Estimates for ideal, clean interfaces

| crystal | functional | remark | result |
|---|---|---|---|
| Au(001) on LiAlO2(100) (γ-LiAlO2 structure) | ML-r2SCAN+rVV10 | this method failed a lab check: a work of adhesion's change between two substrates | work of separation (WoS) 0.56 J m⁻² |
| CoAl(110)/NbAu2(10-10) | ML-r2SCAN+rVV10 | - | work of interfacial separation 4.12 J m⁻² |
| Fm-3m Pt(100) on Im-3m Li(100) | ML-r2SCAN+rVV10 | - | work of interfacial separation 4.08 J m⁻² |
| P6/mmm MgB2(10-11) on R-3m KErS2(10-14) | ML-r2SCAN+rVV10 | this method failed a lab check: work of separation | work of interfacial separation 0.94 J m⁻² |
| Nb2Se3(10-1)/Sr4As2O(001) | ML-r2SCAN+rVV10 | this method failed a lab check: work of separation | work of interfacial separation 0.66 J m⁻² |
| Ni3S2(01-12)/tetragonal GeO2(110) | ML-r2SCAN+rVV10 | this method failed a lab check: work of separation | work of interfacial separation 1.22 J m⁻² |
| CaBr2(110)/KErTe2(10-14) | ML-r2SCAN+rVV10 | - | work of interfacial separation 0.53 J m⁻² |
| cubic GeTe(110)/Rh2S3(010) | ML-r2SCAN+rVV10 | - | work of interfacial separation 1.05 J m⁻² |